ML estimates for materials that may not exist (not calculations)

With ML-r2SCAN+rVV10, we obtain for amorphous Y48Lu30Hf22 oxide (remark: a learned potential made the glass) a formation energy of -3.8 eV/atom.